Formula & Symmetry & Theory & ε_inf \\
\hline
EuSc2S4 & Pnma & ML-hybrid DFT (HSE06) & 6.83 \\
SrAl2Te2O8 & I41cd & ML-hybrid DFT (HSE06) & 3.29 \\